Surrogate-model predictions

Calculations on As on O's site next to interstitial Cu in monoclinic HfO2 with ML-estimated HSE06 yield a binding energy for As_O(-1) + Cu_i(+2) → As_O–Cu_i(+1) of 1.25 eV.